Within ML-r2SCAN, triclinic Al$_{19}$Mo$_4$Pd$_2$Sc$_8$Sn$_4$ [P1, #1] is found to have a bulk modulus B of 106 GPa.
Within ML-r2SCAN, Sr2LiBiO6 [Fm-3m] is found to have a bulk modulus B of 88 GPa.
HfNb2ZnFe4Rh7 [P3m1] was studied in ML-r2SCAN, where its bulk modulus B equals 209 GPa.
Within ML-r2SCAN, monoclinic Ge$_2$Ir [C2/m, #12] is found to have a bulk modulus B of 157 GPa.